At the ML-r2SCAN level, crystalline Hf3ScN4 on amorphous Al2O3 (remark: a learned potential made the glass; this method failed a lab check) shows a WF_eff of 4.91 eV.
According to ML-r2SCAN, HfO₂ covered by crystalline LaY, with 2 O/nm² at the interface (remark: a learned potential made the glass; this method failed a lab check) has a WF_eff of 3.33 eV.
According to ML-r2SCAN, ZrO₂ covered by PtSi₃ (remark: a learned potential made the glass; this method failed a lab check) has a WF_eff of 3.87 eV.
At the ML-r2SCAN level, ZrO₂ covered by W₃Al, with 2 O/nm² at the interface (remark: a learned potential made the glass; this method failed a lab check) shows a WF_eff of 4.00 eV.
According to ML-r2SCAN, HfO₂ covered by largely disordered Lu₃W (remark: a learned potential made the glass; this method failed a lab check) has a WF_eff of 3.39 eV.
According to ML-r2SCAN, HfSiO₄ covered by Ti₃Ru (remark: a learned potential made the glass; this method failed a lab check) has a WF_eff of 3.96 eV.
According to ML-r2SCAN, HfO₂ covered by crystalline Pd, with 7 O/nm² at the interface (remark: a learned potential made the glass; this method failed a lab check) has a WF_eff of 6.35 eV.
At the ML-r2SCAN level, ZrO₂ covered by crystalline Ti₃VN₄ (remark: a learned potential made the glass; this method failed a lab check) shows a WF_eff of 3.71 eV.
At the ML-r2SCAN level, ZrO₂ covered by crystalline Hf₃TiC₄, with 2 O/nm² at the interface (remark: a learned potential made the glass; this method failed a lab check) shows a WF_eff of 3.49 eV.
At the ML-r2SCAN level, HfO₂ covered by Be₃Pt (remark: a learned potential made the glass; this method failed a lab check) shows a WF_eff of 3.65 eV.
According to ML-r2SCAN, HfO₂ covered by Ca₃Co (remark: a learned potential made the glass; this method failed a lab check) has a WF_eff of 3.25 eV.
At the ML-r2SCAN level, ZrO₂ covered by largely disordered RuTl, with 4.5 O/nm² at the interface (remark: a learned potential made the glass; this method failed a lab check) shows a WF_eff of 4.84 eV.
At the ML-r2SCAN level, crystalline MoTi on amorphous HfSiO4 with 7 O/nm² between them (remark: a learned potential made the glass; this method failed a lab check) shows a WF_eff of 4.31 eV.
According to ML-r2SCAN, HfO₂ covered by Ru₃Cu (remark: a learned potential made the glass; this method failed a lab check) has a WF_eff of 4.28 eV.
According to ML-r2SCAN, ZrO₂ covered by largely disordered Al₃Hf, with 4.5 O/nm² at the interface (remark: a learned potential made the glass; this method failed a lab check) has a WF_eff of 3.56 eV.
According to ML-r2SCAN, crystalline W3Ir on amorphous Al2O3 with 4.5 O/nm² between them (remark: a learned potential made the glass; this method failed a lab check) has a WF_eff of 4.80 eV.